{"compound": "orthorhombic Sc6InGaC (scandium indium gallium carbide)", "space_group": "#44", "method": "ML-r²SCAN", "mean imaginary dielectric constant ε₂ due to interband transitions at wavelengths of 800 to 2500 nm": 27}
{"compound": "MgI3", "space_group": "P2/c", "method": "ML-r2SCAN+rVV10", "E_coh [eV atom⁻¹]": 2.4}
{"compound": "triclinic Ba3GaP12Ir6Pd", "space_group": "#1", "method": "ML-r²SCAN", "longitudinal speed of sound [km s⁻¹]": 5.1}
{"compound": "monoclinic GaMg5Au6 intermetallic", "space_group": "#10", "method": "ML-r²SCAN", "ρλ product along the best axis [×10⁻¹⁶ Ω m²]": 10}
{"compound": "orthorhombic SnMo2TaO8 (tin molybdenum tantalum oxide)", "space_group": "#62", "system": "300 K", "method": "ML-r²SCAN", "thermal-conductivity-weighted median phonon group velocity [km s⁻¹]": 2.5}
{"compound": "Li16B2ON8", "space_group": "R-3", "method": "ML-r²SCAN", "average energy of the polar longitudinal-optic modes [meV]": 71}
{"compound": "tetragonal Ge(SeO3)2", "space_group": "#84", "method": "ML-HSE06+D3", "magnetization M [μ_B/atom]": 0.00}
{"compound": "tetragonal Mg2Ge2PtAu", "space_group": "#115", "method": "ML-r²SCAN", "hyperbolic window width [eV]": 0.00}
{"compound": "tetragonal PrGa3Rh3Au6 intermetallic", "space_group": "#123", "method": "ML-r²SCAN", "smallest principal plasma frequency [eV]": 3.2}
{"compound": "rhombohedral Hf4In3CuB3Ru12", "space_group": "#160", "method": "ML-r²SCAN", "resistivity × MFP, worst axis [×10⁻¹⁶ Ω m²]": 24}
{"compound": "orthorhombic Ru3Al2Sn2 intermetallic", "space_group": "#71", "method": "ML-r²SCAN", "magnetic energy difference ΔE = E_other − EFM (lowest-energy other order) [meV per magnetic atom]": -2}
{"compound": "Zn0.5Mg0.5S0.5Se0.5–In0.4375Al0.4375Ga0.125As0.0625P0.9375 heterointerface, strained to Ge (001)", "method": "ML-HSE06 + SOC", "estimated band gap Eg of the second layer [eV]": 2.1}